Mg2Al2Te4S in R3; ML-r2SCAN+rVV10; lattice vibrational free energy at 600 K: -165 meV atom⁻¹
triclinic MnTa3(PO4)6 in P1; ML-r2SCAN+U and HSE06; highest thickness-shear piezoelectric coupling K²: 3.0 %
tetragonal V-Cu-Zn-Bi compound VCuZnBi in P4mm; ML-r2SCAN; absorptance averaged over the solar spectrum in the opaque limit: 41.2 %
tetragonal Sr-Au-Zn-Ga compound Sr2AuZn3Ga4 in P-4m2; ML-r2SCAN; formation enthalpy with spin-orbit coupling: -0.46 eV atom⁻¹
CsV2AsO8 in Imm2; ML-r2SCAN; universal anisotropy index A^U: 1.96
monoclinic CaMn3NiO8 (calcium manganese nickel oxide) in C2; ML-r2SCAN+U; energy of zero-point lattice vibrations: 76 meV atom⁻¹
orthorhombic La-Hf-Ru compound LaHf5Ru6 in Immm; ML-r2SCAN; maximum plasma frequency: 4.20 eV
triclinic GdNd7O12 (gadolinium neodymium oxide) in P-1; ML-r2SCAN+U (remark: 4f moments left out); volume scaling exponent of the magnetic moment: 0.04
monoclinic Na4Mn5CuSn2O13 in C2/c; ML-r2SCAN+U; elastic constant C44: 47.6 GPa
WP2(010) (Cmc2_1) on YB6(111) (Pm-3m); ML-r2SCAN+rVV10; shortest distance across the interface: 1.97 Å
Cu2Re2SiNi8P3 in R3m; ML-r2SCAN; ε_2^inter(3 eV): 13.8
La2Sc3Zn7Ge4Au6 in P21/c; ML-r2SCAN; resistivity × MFP along the best axis: 20.6 ×10⁻¹⁶ Ω m²